Compound	Symmetry	Theory	Predicted band gap [eV]
BaZnOTe	P3m1	ML-evGW0	3.5